Surrogate-model predictions

Calculations on Va(Mg)-mediated Nb(Mg) diffusion in MgO (magnesium monoxide) (neutral) with ML-estimated DFT-r2SCAN yield a migration barrier of 3.22 eV.
Calculations on Li migration by the vacancy mechanism in TiC (Fm-3m) (rock-salt, on Ti's site, paired with a vacancy of Ti) with ML-estimated DFT-r2SCAN yield a migration barrier of 4.46 eV.
Calculations on Va(Al)-mediated Zr(Al) diffusion in AlAs (aluminium arsenide) (-2 charge state) with surrogate DFT-HSE06 yield a migration barrier of 2 eV.
With ML-predicted DFT-r2SCAN, we obtain for Va(C)-mediated In(C) diffusion in SiC (carborundum) (#186) (4H, +1 charge state) a migration barrier of 6.66 eV.
Calculations on Lu interstitial migration in ZrO2 (zirconium(IV) oxide) (#14) (monoclinic, +1 charge state) with ML-estimated DFT-r2SCAN yield a migration barrier of 2.28 eV.
Calculations on Au interstitial migration in TiO2 (titanium(IV) oxide) (#136) (rutile, -1 charge state) with ML-predicted DFT-HSE06 yield a migration barrier of 1.18 eV.
With ML-estimated DFT-r2SCAN, we obtain for I interstitial migration in ZnS (zinc monosulfide) (#216) (zinc-blende, +1 charge state) a migration barrier of 0.66 eV.
Calculations on Zr interstitial migration in YOF (yttrium oxide fluoride) (#166) (rhombohedral, +2 charge state) with estimated DFT-r2SCAN yield a migration barrier of 1.8 eV.
Calculations on Cu interstitial migration in HfO2 (hafnium(IV) oxide) (#14) (monoclinic, neutral) with ML-estimated DFT-r2SCAN yield a migration barrier of 1.91 eV.
Calculations on Va(Ga)-mediated Lu(Ga) diffusion in GaAs (gallium monoarsenide) (-3 charge state) with ML-estimated DFT-HSE06 yield a migration barrier of 2.26 eV.
Calculations on N migration by the interstitial mechanism in CdTe (F-43m) (zinc-blende, charge 0) with ML-predicted DFT-r2SCAN yield a migration barrier of 0.77 eV.
With ML-predicted DFT-r2SCAN, we obtain for Va(Ti)-mediated H(Ti) diffusion in TiN (titanium(III) nitride) a migration barrier of 2.31 eV.
With surrogate DFT-r2SCAN, we obtain for Ge migration by the interstitial mechanism in Si3N4 (P63/m) (β-phase, charge -2) a migration barrier of 0.38 eV.
With ML-DFT-HSE06, we obtain for C interstitial migration in Al2O3 (aluminum(III) oxide) (#167) (corundum, neutral) a migration barrier of 2.56 eV.
With surrogate DFT-r2SCAN, we obtain for N interstitial migration in LiTaO3 (lithium metatantalate) (#161) (rhombohedral, -1 charge state) a migration barrier of 0.97 eV.
Calculations on Va(In)-mediated Ni(In) diffusion in InP (indium monophosphide) (-2 charge state) with ML-estimated DFT-r2SCAN yield a migration barrier of 1.89 eV.
Calculations on C interstitial migration in Ga2O3 (gallium sesquioxide) (#12) (β-phase, +2 charge state) with ML-estimated DFT-HSE06 yield a migration barrier of 1.42 eV.
With ML-estimated DFT-r2SCAN, we obtain for Pd interstitial migration in ordered Si0.5Ge0.5 (#216) (ordered zinc-blende, +1 charge state) a migration barrier of 0.35 eV.
With ML-DFT-r2SCAN, we obtain for Ga interstitial migration in ZnSe (zinc monoselenide) (+1 charge state) a migration barrier of 0.91 eV.
With ML-DFT-r2SCAN, we obtain for Va(O)-mediated S(O) diffusion in Sc2O3 (scandium sesquioxide) (#206) (bixbyite, +2 charge state) a migration barrier of 1.95 eV.
Calculations on Va(Te)-mediated Se(Te) diffusion in ZnTe (zinc telluride) (+2 charge state) with surrogate DFT-r2SCAN yield a migration barrier of 1.54 eV.
Calculations on Cl interstitial migration in La2O3 (lanthanum sesquioxide) (#164) (hexagonal, +3 charge state) with surrogate DFT-HSE06 yield a migration barrier of 1.67 eV.
Calculations on Fe interstitial migration in ordered Hf0.5Zr0.5O2 (#7) (ordered ferroelectric, neutral) with estimated DFT-r2SCAN yield a migration barrier of 1.49 eV.
With ML-DFT-r2SCAN, we obtain for W interstitial migration in Si (elemental silicon) (neutral) a migration barrier of 1.93 eV.
Calculations on N interstitial migration in BAs (boron monoarsenide) (#216) (zinc-blende, neutral) with estimated DFT-HSE06 yield a migration barrier of 1.42 eV.
Calculations on Mn interstitial migration in GaN (gallium mononitride) (+3 charge state) with surrogate DFT-r2SCAN yield a migration barrier of 1.33 eV.
With ML-estimated DFT-r2SCAN, we obtain for S migration by the vacancy mechanism in NiSi (Pnma) (orthorhombic, on Si's site, paired with a vacancy of Si) a migration barrier of 1.53 eV.
With ML-predicted DFT-r2SCAN, we obtain for Ag interstitial migration in HfSiO4 (hafnium(IV) silicate) (#141) (zircon-type, +2 charge state) a migration barrier of 0.29 eV.
With estimated DFT-r2SCAN, we obtain for Cu interstitial migration in YF3 (yttrium(III) fluoride) (#62) (orthorhombic, +1 charge state) a migration barrier of 0.91 eV.
Calculations on Br interstitial migration in C (carbon) (#227) (diamond-cubic, +3 charge state) with ML-estimated DFT-HSE06 yield a migration barrier of 5.11 eV.
Calculations on Cl interstitial migration in MoS2 (moly disulfide) (#194) (bulk 2H, +1 charge state) with estimated DFT-r2SCAN yield a migration barrier of 0.75 eV.
Calculations on N migration by the interstitial mechanism in ZrSiO4 (I41/amd) (zircon-type, charge +1) with surrogate DFT-r2SCAN yield a migration barrier of 1.8 eV.